Machine-learned estimates follow: all values approximate what the named method would give, and none is a calculation or measurement. Some random noise has been added.

We report the surrogate HSE06 total cluster binding energy for a single Be2Bi2V defect in Si (remark: all defects neutral) as 6.96 eV.
For a vacant Ga site and a single Cl interstitial side by side in zinc-blende GaP, the neutral complex binding energy expected from surrogate HSE06 is about 3.08 eV.
For a complex of Sb substituting for Si and one Ag atom in an interstitial position at nearest-neighbour separation in silicon, the neutral complex binding energy at the surrogate HSE06 level of theory is 0.0 eV.
Our surrogate HSE06 estimate of the association energy (energy released on pairing, with all species neutral) for Si substituting for Sn adjacent to one As atom in place of a host O atom in SnO2 (P42/mnm) is 1.4 eV.
The short answer is that the surrogate r2SCAN work of separation after relaxation for an overlayer of Ag(001) on rock salt-type ZrN(001) with Zr at an areal density of 11.5 nm^-2 at the buried interface (remark: not checked against measurements) is 2.24 J/m2.
What does surrogate HSE06 give for the defect-pair binding energy (all species neutral, positive for attraction) of the Mn-on-Ge substitution paired with a single Cr atom replacing Ge at nearest-neighbour distance in SiGe? 0.59 eV.
